{"compound": "HfW₂(100)/Te₂SO₇(010) interface", "method": "ML-r²SCAN+rVV10", "remark": "this method failed a lab check", "work per unit area to separate the interface into two free surfaces [J/m2]": 2.46}
{"compound": "rubidium pentafluoroaluminate (Rb₂AlF₅)", "space_group": "#123", "method": "ML-HSE06", "estimated electronic band gap [eV]": 8.43}
{"compound": "Ta₂VGa₂", "space_group": "#166", "system": "(011̄5) face", "method": "ML-r2SCAN", "WF [eV]": 4.57}
{"compound": "YRhAl₅", "space_group": "#123", "method": "ML-r2SCAN", "average linear thermal expansion coefficient at room temperature [10⁻⁶/K]": 10.3}
{"compound": "Ba2Ra4S3O15", "space_group": "C2/m", "system": "(100) surface, from the bulk band edges", "method": "ML-r2SCAN", "E_vac − E_VBM [eV]": 4.86}
{"compound": "PdCuSb₂", "space_group": "#164", "system": "(0001) face", "method": "ML-r2SCAN", "surface energy γ [J/m2]": 0.77}
{"compound": "a-ZrO₂ with a HfNi metal gate", "method": "ML-r2SCAN", "remark": "a learned potential made the glass", "unrelaxed work of adhesion [J/m2]": 3.81}
{"compound": "YbZn₃", "space_group": "#221", "system": "paired Zn-on-Yb and Yb-on-Zn antisites, charge: 0", "method": "ML-r2SCAN", "formation energy of a close antisite pair [eV]": 2.18}
{"compound": "Cs₆Zn₂Si₂SnHgS₁₂", "space_group": "#15", "method": "ML-r²SCAN+rVV10", "electron effective mass m* [m_0]": 0.90}
{"compound": "a-Hf₁₃.₅La₁₂.₈Sc₁₂.₄O₅₄.₆N₆.₇", "method": "ML-r²SCAN+rVV10", "remark": "a learned potential made the glass", "elastic modulus [GPa]": 114}
{"compound": "Pt₂Ge₃(100)/Cr₂AlC(0001) interface", "method": "ML-r²SCAN+rVV10", "remark": "this method failed a lab check", "work per unit area to separate the interface into two free surfaces [J/m2]": 4.07}
{"compound": "CuAu(001)/Al(100) interface", "method": "ML-r²SCAN+rVV10", "remark": "this method failed a lab check", "work per unit area to separate the interface into two free surfaces [J/m2]": 3.74}
{"compound": "TiN(100)/ThO₂(111) contact", "method": "ML-r²SCAN+rVV10 with HSE06 band edges", "remark": "this method failed a lab check", "φBn [eV]": 1.50}
{"compound": "amorphous Sn51Ni49 oxynitride with 17% N", "method": "ML-r2SCAN", "remark": "a learned potential made the glass", "static relative permittivity εr": 16.5}
{"compound": "Hf₂Ti₃N₄", "space_group": "#12", "system": "(201) face", "method": "ML-r2SCAN", "WF [eV]": 3.12}
{"compound": "lithium nitrate (LiNO₃)", "space_group": "#19", "method": "ML-HSE06+D3", "estimated electronic band gap [eV]": 5.64}